Machine-learning estimates, not calculations

Crystal; Functional; Remark; Ideal work of separation [J/m²]
Cmc2_1 Si2N2O(010) deposited on F-43m InSb(100); ML-r2SCAN+rVV10; -; 1.22
Fd-3m LaRh2(110) deposited on I4/mmm TiAl3(112); ML-r2SCAN+rVV10; -; 3.52
I41/a BaMoO4(001) on Pnma SrHfO3(001); ML-r2SCAN+rVV10; -; 1.11
Fm-3m K2PtCl6(111) deposited on P-3m1 CaMg2N2(0001); ML-r2SCAN+rVV10; -; 0.7
I4/m Nb5Se4(100) deposited on P-62m Pd2Si(10-10); ML-r2SCAN+rVV10; -; 1.1
I4/mcm Ta2B(101) on P-3m1 SiTe2(01-11); ML-r2SCAN+rVV10; -; 3.27
P2_13 FeSi(110) deposited on Pm-3m Mg3NF3(100); ML-r2SCAN+rVV10; -; 1.31
I4/mmm Gd2BiO2(103) deposited on R-3m RbLaO2(10-14); ML-r2SCAN+rVV10; this method failed a lab check: work of separation; 0.93
Fm-3m Cu(110) deposited on I4/mcm Mo5Si3(110); ML-r2SCAN+rVV10; -; 4.08
Pm-3m NdCd(110) deposited on Fm-3m ThN(100); ML-r2SCAN+rVV10; -; 1.77
Fd-3m MgAl2O4(100) deposited on R-3m CuGaO2(01-12); ML-r2SCAN+rVV10; -; 1.85
P-6m2 WN(0001) deposited on P6_3/m Si3N4(0001); ML-r2SCAN+rVV10; this method failed a lab check: work of separation; 4.06